Surrogate-model predictions

cubic SrHg(110)/rhombohedral RbSmO2(10-14) by surrogate r²SCAN+rVV10 (remark: this method failed a lab check: work of separation) -> work of separation (WoS) 0.66 J/m2
TaN(10-10) (P-6m2)/orthorhombic CsS(011) by surrogate r²SCAN+rVV10 (remark: this method failed a lab check: work of separation) -> work of separation (WoS) 0.45 J/m2
Ni(001) on CaO(001) (rock salt structure) by surrogate r²SCAN+rVV10 (remark: this method failed a lab check: a work of adhesion's change between two substrates) -> interfacial cleavage energy 1.25 J/m2
ε-Cu15Si4(110)/C15 YPt2(110) by surrogate r²SCAN+rVV10 -> work of separation (WoS) 3.25 J/m2
trigonal Ti3O(10-10)/tetragonal Ta2Ni(101) by surrogate r²SCAN+rVV10 -> work of separation (WoS) 4.14 J/m2
fcc Au(100)/monoclinic HgCdO2(010) by surrogate r²SCAN+rVV10 (remark: this method failed a lab check: work of separation) -> work of separation (WoS) 1.08 J/m2
tetragonal CoGa3(001)/orthorhombic ScGe(010) by surrogate r²SCAN+rVV10 -> work of separation (WoS) 2.31 J/m2
orthorhombic TiSi(110)/body-centered tetragonal In(110) by surrogate r²SCAN+rVV10 -> work of separation (WoS) 1.66 J/m2
tetragonal PbTiO3(100)/rock-salt KH(100) by surrogate r²SCAN+rVV10 -> work of separation (WoS) 1.76 J/m2
body-centered tetragonal In(110)/cubic Fe3O4(110) by surrogate r²SCAN+rVV10 -> work of separation (WoS) 0.97 J/m2
skutterudite IrSb3(110)/rhombohedral KErTe2(10-14) by surrogate r²SCAN+rVV10 -> work of separation (WoS) 0.76 J/m2
cubic SrZrO3(110)/orthorhombic NiFe2O4(100) [spinel (110)] by surrogate r²SCAN+rVV10 -> work of separation (WoS) 3.18 J/m2
cubic SrMg(100)/α2-Ti3Al(0001) by surrogate r²SCAN+rVV10 -> work of separation (WoS) 2.11 J/m2
hexagonal Co(0001)/cubic FeNi3(100) by surrogate r²SCAN+rVV10 -> work of separation (WoS) 4.92 J/m2
tetragonal Pb2ZrTiO6(100) [perovskite (110)]/monoclinic XeF4(10-2) by surrogate r²SCAN+rVV10 -> work of separation (WoS) 2.18 J/m2
orthorhombic Ca3AsN(110)/orthorhombic BaPdS2(010) by surrogate r²SCAN+rVV10 -> work of separation (WoS) 0.91 J/m2
tetragonal Ta2Ni(101)/tetragonal Nb5Ge3(110) by surrogate r²SCAN+rVV10 -> work of separation (WoS) 4.98 J/m2
β′-NbRu(110)/orthorhombic IrSi(101) by surrogate r²SCAN+rVV10 -> work of separation (WoS) 4.61 J/m2
rhombohedral SrSn2As2(0001)/rhombohedral KTbS2(0001) by surrogate r²SCAN+rVV10 (remark: this method failed a lab check: work of separation) -> work of separation (WoS) 0.29 J/m2
interface between Ti(0001) and YAlO3(001) (orthorhombic perovskite type) by surrogate r²SCAN+rVV10 (remark: this method failed a lab check: a work of adhesion's change between two substrates) -> interfacial cleavage energy 2.55 J/m2
rock-salt ThSe(100)/orthorhombic In4Se3(010) by surrogate r²SCAN+rVV10 (remark: this method failed a lab check: work of separation) -> work of separation (WoS) 0.56 J/m2
orthorhombic TiSi(110)/monoclinic ZrS3(001) by surrogate r²SCAN+rVV10 (remark: this method failed a lab check: work of separation) -> work of separation (WoS) 1.88 J/m2
C15 LuIr2(110)/cubic AcH2(110) by surrogate r²SCAN+rVV10 -> work of separation (WoS) 2.85 J/m2
L21 Co2FeAl(100)/orthorhombic BiInO3(010) by surrogate r²SCAN+rVV10 (remark: this method failed a lab check: work of separation) -> work of separation (WoS) 2.01 J/m2
bcc Li(110)/antifluorite Na2Te(111) by surrogate r²SCAN+rVV10 (remark: this method failed a lab check: work of separation) -> work of separation (WoS) 0.39 J/m2
tetragonal TaTe4(110)/tetragonal Bi2O2Se(101) by surrogate r²SCAN+rVV10 (remark: this method failed a lab check: work of separation) -> work of separation (WoS) 0.25 J/m2
fcc Ag(111)/orthorhombic TiSi(110) by surrogate r²SCAN+rVV10 -> work of separation (WoS) 1.99 J/m2
Fm-3m Ca(100) on Pnnm NiSb2(010) by surrogate r²SCAN+rVV10 -> work of separation (WoS) 2.47 J/m2
F-43m BN(110) on F-43m BeTe(110) by surrogate r²SCAN+rVV10 -> work of separation (WoS) 0.24 J/m2
P63/mmc Ti3Al(0001) on Fm-3m Co2MnGa(110) by surrogate r²SCAN+rVV10 -> work of separation (WoS) 4.61 J/m2
cubic SrTl(111)/CsCl-type ThTe(110) by surrogate r²SCAN+rVV10 -> work of separation (WoS) 1.24 J/m2
tetragonal MoSi2(101)/orthorhombic Sc2Te3(001) by surrogate r²SCAN+rVV10 (remark: this method failed a lab check: work of separation) -> work of separation (WoS) 1.04 J/m2